crystal; method; electron barrier [eV]
Ru(0001) on CaTiO3(001); ML-r2SCAN+rVV10 with HSE06 band edges; 0.29